Properties predicted by machine learning for real and hypothetical materials (not calculations)

At the ML model of a dielectric-dependent hybrid with spin–orbit coupling level, the LaScO3/CaSnO3 interface grown on SrTiO3(001) (remark: this method failed a lab check) shows a conduction band offset ΔE_c (positive if lower in the first layer) of -2.0 eV.

At the ML-r²SCAN level, a neutral manganese-site vacancy (V_Mn) in Ni2MnSi3 (space group #164) (μ_Mn at the Mn-rich limit) shows an energy of formation of 0.5 eV.

According to ML-r²SCAN, CuRhBa2H6 (space group #46) has a formation energy from the elements of -0.5 eV atom⁻¹.

At the ML-HSE level, Mg4ZrTi5O16 (space group Cm) shows a predicted VBM–CBM gap of 4.6 eV.

At the ML-r²SCAN level, NH4MnAs3S6 (space group #146) shows a total (electronic + ionic) dielectric constant of 10.

At the ML-r2SCAN+U level, a neutral vanadium-site vacancy (v_V) in V3AlO8 (space group #8) (μ_V at the V-rich limit) shows an energy of formation of 6.1 eV.

At the ML-r2SCAN+rVV10 with HSE06 band edges level, a cubic GaP(110)/tetragonal CuInSe2(110) junction shows a valence band offset ΔE_v (positive if lower in the substrate) of -0.2 eV.

According to ML-r2SCAN+U, V2ZrO6 (space group #62) has a bulk modulus B of 196 GPa.

At the ML-r²SCAN level, the (11-1) facet of RhTa (space group #10) shows a surface energy γ of 2.4 J/m^2.

At the ML-r2SCAN+rVV10 level, the (11-1) facet of CuLaBa3As4 (space group #8) (from the bulk band edges) shows an ionization potential (IP) of 3.1 eV.

According to ML-r2SCAN and r2SCAN+rVV10, Ga7GeAs3S4 (space group #25) has a total (electronic + ionic) dielectric constant of 12.

According to ML-r2SCAN with HSE06 band edges, a tellurium-for-arsenic substitution (Te_As) in Ga8SbAs7 (space group #216) (remark: further charges may be stable) has an ε(0/-1) − E_v of 1.3 eV.

At the ML-r2SCAN+rVV10 level, Rb6OBr4 (space group #167) shows a conduction-band effective mass of 0.4 m_0.

According to ML-r2SCAN with HSE06 band edges, TiP deposited on CdZnTe2(110) (remark: this method failed a lab check) has an n-type SBH of 0.6 eV.

According to ML-r²SCAN, non-crystalline Si–Y–Mg–O (19.3 at.% Si, 13.3 at.% Y, 4.4 at.% Mg and 63 at.% O) (remark: a learned potential made the glass) has a formation energy of -3.3 eV atom⁻¹.

At the ML-r2SCAN+rVV10 level, the (001) surface of Yb(H2CO2)3 (space group P21212) (from the bulk band edges) shows an ionization potential (IP) of 5.6 eV.